Machine-learning estimates, not calculations

{"formula": "LiGa(110)/YZn(111)", "xc": "surrogate r2SCAN+rVV10", "interfacial work of separation [J/m2]": 1.88}
{"formula": "Rh(100)/ZnO(11-20)", "xc": "surrogate r2SCAN+rVV10", "remark": "this method failed a lab check: work of separation", "interfacial work of separation [J/m2]": 2}
{"formula": "trigonal SiO2(01-11)/GaF3(10-14)", "xc": "surrogate r2SCAN+rVV10", "interfacial work of separation [J/m2]": 1.72}
{"formula": "B(10-11)/SiO2(101) (I-42d)", "xc": "surrogate r2SCAN+rVV10", "interfacial work of separation [J/m2]": 3.18}
{"formula": "LaOF(001)/SrHfO3(010)", "xc": "surrogate r2SCAN+rVV10", "interfacial work of separation [J/m2]": 1.98}
{"formula": "P41212 Ti5Si4(101) on P-62m Pt2Ge(10-10)", "xc": "surrogate r2SCAN+rVV10", "interfacial work of separation [J/m2]": 4.23}
{"formula": "NiSb(10-11)/NaBr(100)", "xc": "surrogate r2SCAN+rVV10", "remark": "this method failed a lab check: work of separation", "interfacial work of separation [J/m2]": 0.57}
{"formula": "FeSn(20-21)/GaP(110)", "xc": "surrogate r2SCAN+rVV10", "remark": "this method failed a lab check: work of separation", "interfacial work of separation [J/m2]": 1.21}
{"formula": "NbSe2(0001)/Ba2CaWO6(101)", "xc": "surrogate r2SCAN+rVV10", "remark": "this method failed a lab check: work of separation", "interfacial work of separation [J/m2]": 0.65}
{"formula": "Nb4N5(100)/YSi(111)", "xc": "surrogate r2SCAN+rVV10", "interfacial work of separation [J/m2]": 2.1}
{"formula": "Ti2O(01-11)/Ba3As2O8(0001)", "xc": "surrogate r2SCAN+rVV10", "remark": "this method failed a lab check: work of separation", "interfacial work of separation [J/m2]": 0.65}
{"formula": "HfH2(101)/ZrS(001)", "xc": "surrogate r2SCAN+rVV10", "interfacial work of separation [J/m2]": 0.97}
{"formula": "Cmc21 MoP2(111) on P21/m TiS3(001)", "xc": "surrogate r2SCAN+rVV10", "remark": "this method failed a lab check: work of separation", "interfacial work of separation [J/m2]": 0.45}
{"formula": "IrO2(101)/Re(10-10)", "xc": "surrogate r2SCAN+rVV10", "interfacial work of separation [J/m2]": 4.4}
{"formula": "ScRh3(110)/GaP(110)", "xc": "surrogate r2SCAN+rVV10", "remark": "this method failed a lab check: work of separation", "interfacial work of separation [J/m2]": 3.35}
{"formula": "Im-3m Cr(100) on Fm-3m TaN(100)", "xc": "surrogate r2SCAN+rVV10", "interfacial work of separation [J/m2]": 2.03}
{"formula": "NbGa3(101)/PtSe2(0001)", "xc": "surrogate r2SCAN+rVV10", "interfacial work of separation [J/m2]": 1.13}
{"formula": "I4/mcm Ir3Si(001) on Pnma Pd3B(001)", "xc": "surrogate r2SCAN+rVV10", "interfacial work of separation [J/m2]": 3.94}
{"formula": "Fm-3m Ir2P(110) on R-3m Bi2Te3(0001)", "xc": "surrogate r2SCAN+rVV10", "remark": "this method failed a lab check: work of separation", "interfacial work of separation [J/m2]": 1.21}
{"formula": "Sc(0001) on top of B-terminated MoB2(0001) (rhombohedral MoB2 structure)", "xc": "surrogate r2SCAN+rVV10", "remark": "this method has passed no lab check, and failed one on pairs that react", "interfacial work of separation [J/m2]": 5.38}
{"formula": "Ru(10-10)/Tm2O2S(0001)", "xc": "surrogate r2SCAN+rVV10", "remark": "this method failed a lab check: work of separation", "interfacial work of separation [J/m2]": 1.9}
{"formula": "P-3m1 TiSe2(0001) on P-6m2 WC(11-20)", "xc": "surrogate r2SCAN+rVV10", "interfacial work of separation [J/m2]": 1.27}
{"formula": "Al(100)/BaSiF6(11-20)", "xc": "surrogate r2SCAN+rVV10", "remark": "this method failed a lab check: work of separation", "interfacial work of separation [J/m2]": 0.23}
{"formula": "InP(100)/Mg2Sn(111)", "xc": "surrogate r2SCAN+rVV10", "interfacial work of separation [J/m2]": 1.41}
{"formula": "Ca2Ge(001)/NbBO4(110)", "xc": "surrogate r2SCAN+rVV10", "interfacial work of separation [J/m2]": 1.6}
{"formula": "Pnma Sr2Si(010) on P4/nmm LaCuOSe(101)", "xc": "surrogate r2SCAN+rVV10", "interfacial work of separation [J/m2]": 1.31}
{"formula": "TiAl(101) on top of Ga2O3(100) (β-gallia structure)", "xc": "surrogate r2SCAN+rVV10", "remark": "this method failed a lab check: a work of adhesion's change between two substrates", "interfacial work of separation [J/m2]": 1.29}
{"formula": "CaCN2(01-12)/CuCl(110)", "xc": "surrogate r2SCAN+rVV10", "interfacial work of separation [J/m2]": 0.91}
{"formula": "ZrTe3(001)/P2O5(100)", "xc": "surrogate r2SCAN+rVV10", "remark": "this method failed a lab check: work of separation", "interfacial work of separation [J/m2]": 0.19}
{"formula": "Ca(111) on top of Ta-terminated TaN(0001) (tungsten carbide structure)", "xc": "surrogate r2SCAN+rVV10", "remark": "this method has passed no lab check, and failed one on pairs that react", "interfacial work of separation [J/m2]": 2.64}
{"formula": "CuPd(110) on top of AlN(10−10) (wurtzite structure)", "xc": "surrogate r2SCAN+rVV10", "remark": "this method failed its lab check", "interfacial work of separation [J/m2]": 2.47}
{"formula": "P-3m1 TiSe2(0001) on I4/m Ti5Se4(110)", "xc": "surrogate r2SCAN+rVV10", "interfacial work of separation [J/m2]": 0.75}